| compound | space group | case | theory | median group speed of heat-conducting phonon modes [km s⁻¹] |
|---|---|---|---|---|
| CaMo2P2 | P63/mmc | at 300 K | ML-r2SCAN meta-GGA | 3.20 |
| Zn2Si2As3P | C2 | at 300 K | ML-r2SCAN meta-GGA | 3.05 |
| KHgH3 | Pm-3m | at 300 kelvin | ML-r2SCAN meta-GGA | 1.82 |
| GaGe3P3N10 | P43212 | at 300 K | ML-r2SCAN meta-GGA | 4.33 |
| RaCuScS3 | C2/c | at 300 kelvin | ML-r2SCAN meta-GGA | 2.22 |
| Sr3CaSe4 | Cmmm | at 300 kelvin | ML-r2SCAN+rVV10 | 2.15 |
| ZnCdI4 | P321 | at 300 K | ML-r2SCAN+rVV10 | 1.121 |
| MnGe2Br6 | P21/c | at 300 K | ML-r2SCAN+U | 1.27 |
| TiTa(PO4)3 | R3c | at 300 kelvin | ML-r2SCAN meta-GGA | 2.26 |
| Ca2Ti3Cr4Cu4O22 | P-1 | at 300 K | ML-r2SCAN+U | 3.16 |
| PdGeS4 | C2/m | at 300 kelvin | ML-r2SCAN+rVV10 | 3.37 |
| Ba2Mn2O4Se | Pnma | at 300 kelvin | ML-r2SCAN meta-GGA | 2.13 |